Learned estimates of DFT results for possibly hypothetical materials

Compound, Space group, Case, Functional, Result
tetragonal Co1 P1 Pt1, "P4/nmm, no. 129", -, ML-r2SCAN, predicted band gap Eg 0.00 eV
Sr3LaSc3TaO12, Amm2, "neutral O vacancy, O-rich", ML-r2SCAN, formation enthalpy -0.01 eV